Compound	Method	W$_{ad}$ (unrelaxed) [J m-2]
NiAl(110) contact to 1L-MoTe$_{2}$	ML-r2SCAN+rVV10	0.78
monolayer SnS2 on Ag(111)	ML-r2SCAN+rVV10	0.88
monolayer GaTe on Ni(111)	ML-r2SCAN+rVV10	1.14
monolayer antimonene on TaN(100)	ML-r2SCAN+rVV10	2.28
Mo(100) contact to 1L-α-In$_{2}$Se$_{3}$ (octahedral In down)	ML-r2SCAN+rVV10	5.37
Ru(0001) contact to 1L-phosphorene	ML-r2SCAN+rVV10	3.80
monolayer MoSe2 on 1T-TaS2	ML-r2SCAN+rVV10	0.34
Rh(100) contact to 1L-MoSe$_{2}$	ML-r2SCAN+rVV10	1.55